Values estimated by a neural network for possibly hypothetical materials (not simulated directly)

Calculations on monoclinic Te4H5O2N3 [P21, no. 4] with ML-r2SCAN+rVV10 yield an E_CB2 − E_CB1 of 0.04 eV.
Calculations on tetragonal Ag2MgSiS4 [I-42m, no. 121] with ML-r2SCAN+rVV10 yield an E_CB2 − E_CB1 of 1.24 eV.
Calculations on CSO3BrF3 [P21/c] with ML-r2SCAN+rVV10 yield an E_CB2 − E_CB1 of 0.00 eV.
With ML-r2SCAN, we obtain for Ba6Sc3Cl2O9F [I4mm] an E_CB2 − E_CB1 of 0.20 eV.